monoclinic KAlCl₂F₂ (space group P2₁); ML-r²SCAN; bulk modulus B 19 GPa
orthorhombic Mn₃BrF₅ (space group Pna2₁); ML-r²SCAN+U; energetic preference for ferromagnetism over the lowest-lying alternative ordering -20 meV per magnetic atom
tetragonal BaZrZn₂Al (space group P4/mmm); ML-r²SCAN; wavelength of the reflectance dip 530 nm
orthorhombic EuPtSn (space group Cmcm); ML-r²SCAN; ρ0 × λ 22 ×10⁻¹⁶ Ω m²
triclinic C₈H₁₄CaCl₂N₆O₄ (space group P-1); ML-r²SCAN+rVV10 shifted to the HSE06 gap; estimated absorption onset relative to the band gap 0.05 eV
orthorhombic SrBiO₂Br (space group Cmcm), substitutional lead on the bismuth site (PbBi), in the growth regime where the defect forms most readily; ML-r²SCAN with HSE06 band edges (remark: further charges may be stable); E_f(q = +1, EF = E_VBM) 0.0 eV
hexagonal CaPdTe (space group P-6m2); ML-r²SCAN; reflectance at 633 nm 38 %
monoclinic Na₂Sc₂NpO₆ (space group C2/m); ML-r²SCAN+rVV10; formation energy with SOC -3.2 eV atom⁻¹
In4Sn2Bi (space group R-3m); ML-r²SCAN; reflectance at 650 nm 87 %
monoclinic Ti₄O₆NF (space group Cm); ML-r²SCAN+U; vibrational free energy at 200 K 65 meV/atom
BaZnO2 (space group Pnma), (100) surface, from the bulk band edges; ML-HSE; conduction band minimum below the vacuum level 1.0 eV
CrGeTe₃ (0001) with a KDyS₂ (10-14) overlayer; ML-r²SCAN+rVV10; potential step due to the interface dipole -0.2 eV
tetragonal MgCu₂(BO₃)₂ (space group I-42m); ML-r²SCAN; ω_max 1403 cm^-1
rhombohedral CoGeS₄ (space group R-3m); ML-r²SCAN+rVV10; magnetization 0.04 T
Ni3Ge (space group Pm-3m); ML-r²SCAN; reflectance at 633 nm 72 %
monoclinic Ca₁₄Hf₁₁Ni₁₄Ge₁₄N₂₂ (space group C2); ML-r²SCAN; reflectance at 450 nm 37 %